Q: What does ML-r²SCAN+rVV10 with HSE06 band edges give for an I4/mmm ZrH2 (101)/Fm-3m LaP (100) stack (remark: this method failed a lab check)?
A: The electron barrier is -0.52 eV.

Q: What does ML-r2SCAN meta-GGA give for Sr2Au3Sb (Fmmm)?
A: The plasma frequency is 3.20 eV.

Task: estimate the ML-DFT (PBEsol) result for K3Ag3Si2Bi (P42nm).
Answer: formation energy -0.08 eV/atom

Q: What does ML-r²SCAN+rVV10 with HSE06 band edges give for a Pm-3m ScPt (110)/Cc Cu2SiSe3 (010) stack (remark: this method failed a lab check)?
A: The electron barrier is 0.49 eV.

Task: estimate the ML-r²SCAN+rVV10 result for Y20.8La19.2O60 glass (remark: a learned potential made the glass).
Answer: Young's modulus 90 GPa

Task: estimate the ML model of the study of adsorption in HSE06 (starting from r²SCAN+rVV10's structures) result for BeZn3Hg2Se6 (100) (P-4m2).
Answer: adsorption energy of S by HSE06 0.69 eV

Q: What does ML-r2SCAN meta-GGA give for neutral V_Pd in Pd3Cu2 (P4/mbm) (in the palladium-rich limit)?
A: The formation energy is 1.20 eV.

Q: What does ML-r2SCAN meta-GGA give for Th6Si2B (011) (Amm2)?
A: The adsorption energy of O by r2SCAN is -3.48 eV.

Task: estimate the ML-r²SCAN+rVV10 result for Y21.5Al8.8Si8.1O61.6 glass (remark: a learned potential made the glass).
Answer: Young's modulus 109 GPa

Q: What does ML-HSE06 + SOC give for the In0.75Al0.25P0.9375Sb0.0625–CdxMg1−xS (x = 0.375) heterointerface, strained to GaAs (001) (remark: this method failed a lab check)?
A: The hole barrier from the first layer into the second is 1.78 eV.

Q: What does ML-r2SCAN meta-GGA give for BaSrAl4Pd2Pt2 (010) (Cmmm)?
A: The surface energy is 0.66 J/m2.

Task: estimate the ML model of a dielectric-dependent hybrid + SOC result for the KTaO3–LaYO3 heterointerface, strained to SrTiO3 (001) (remark: this method failed a lab check).
Answer: hole barrier from the first layer into the second -0.18 eV